Surrogate-model predictions

{"formula": "Pnnm Zr2Se(100) on a Fm-3m Rh(110) substrate", "xc": "surrogate r2SCAN+rVV10", "W_sep [J/m²]": 3.67}
{"formula": "F-43m CdTe(111)A on a R3m MoS2(0001) substrate", "xc": "surrogate r2SCAN+rVV10", "W_sep [J/m²]": 0.29}
{"formula": "Fm-3m LuS(100) on a P4_2/nmc ZrO2(100) substrate", "xc": "surrogate r2SCAN+rVV10", "remark": "this method failed a lab check: work of separation", "W_sep [J/m²]": 1.37}
{"formula": "P63/mmc MgMoN2(10-12) on F-43m AlAs(100)", "xc": "surrogate r2SCAN+rVV10", "W_sep [J/m²]": 1.83}
{"formula": "R-3m GeSb2Te4(0001) on a F-43m BP(111)B substrate", "xc": "surrogate r2SCAN+rVV10", "W_sep [J/m²]": 0.38}
{"formula": "Fd-3m SrPd2(110) on Pnnm RuSb2(110)", "xc": "surrogate r2SCAN+rVV10", "remark": "this method failed a lab check: work of separation", "W_sep [J/m²]": 2.15}
{"formula": "Pnma YCuS2(001) on a Pnma GeSe(100) substrate", "xc": "surrogate r2SCAN+rVV10", "W_sep [J/m²]": 0.42}
{"formula": "I-42d CdSnAs2(110) on a P-4m2 CdZnTe2(112) [zincblende (110)] substrate", "xc": "surrogate r2SCAN+rVV10", "W_sep [J/m²]": 1.04}
{"formula": "P63/mmc Ru(0001) on R-3m RbTmO2(0001)", "xc": "surrogate r2SCAN+rVV10", "remark": "this method failed a lab check: work of separation", "W_sep [J/m²]": 0.46}
{"formula": "Pm-3m YbIn(110) on a Fddd SrN6(001) substrate", "xc": "surrogate r2SCAN+rVV10", "remark": "this method failed a lab check: work of separation", "W_sep [J/m²]": 1.05}
{"formula": "Pm-3n Nb3Ge(111) on P63/mmc NbSe2(0001)", "xc": "surrogate r2SCAN+rVV10", "W_sep [J/m²]": 2.48}
{"formula": "I4/mmm In(110) on an I-42d CuInSe2(110) substrate", "xc": "surrogate r2SCAN+rVV10", "remark": "this method failed a lab check: work of separation", "W_sep [J/m²]": 0.6}
{"formula": "F-43m NiMnSb(111) on a Cmm2 V2MoO8(010) substrate", "xc": "surrogate r2SCAN+rVV10", "remark": "this method failed a lab check: work of separation", "W_sep [J/m²]": 3.17}
{"formula": "I4/mmm TaNi2(110) on a P6_322 Ni3N(0001) substrate", "xc": "surrogate r2SCAN+rVV10", "W_sep [J/m²]": 5.31}
{"formula": "P4/nmm PbClF(001) on P-62m SrAs(10-10)", "xc": "surrogate r2SCAN+rVV10", "W_sep [J/m²]": 0.94}
{"formula": "Pm-3n Mo3Ge(100) on a R-3m LiPb(10-11) substrate", "xc": "surrogate r2SCAN+rVV10", "W_sep [J/m²]": 2.43}
{"formula": "Immm Li2PdO2(011) on a R-3m KErTe2(10-14) substrate", "xc": "surrogate r2SCAN+rVV10", "W_sep [J/m²]": 0.74}
{"formula": "P6_3/mmc Nb2GaC(0001) on a P-3m1 BaMg2As2(10-11) substrate", "xc": "surrogate r2SCAN+rVV10", "remark": "this method failed a lab check: work of separation", "W_sep [J/m²]": 1.82}
{"formula": "TiN(001) on SiC(10−10) (4H structure)", "xc": "surrogate r2SCAN+rVV10", "remark": "this method failed its lab check", "W_sep [J/m²]": 2.23}
{"formula": "P6222 NbSi2(10-10) on Fm-3m NaF(100)", "xc": "surrogate r2SCAN+rVV10", "remark": "this method failed a lab check: work of separation", "W_sep [J/m²]": 0.87}
{"formula": "R-3c Fe2O3(10-11) on a R3m InSe(0001) substrate", "xc": "surrogate r2SCAN+rVV10", "W_sep [J/m²]": 0.35}
{"formula": "I4/mmm MoSi2(001) on F-43m ZrCoBi(110)", "xc": "surrogate r2SCAN+rVV10", "remark": "this method failed a lab check: work of separation", "W_sep [J/m²]": 2.68}
{"formula": "Cmcm CaSO4(010) on Pca21 ZrO2(100)", "xc": "surrogate r2SCAN+rVV10", "W_sep [J/m²]": 0.76}
{"formula": "Pm-3m LaZn(100) on Pnma NiGe(011)", "xc": "surrogate r2SCAN+rVV10", "W_sep [J/m²]": 2.78}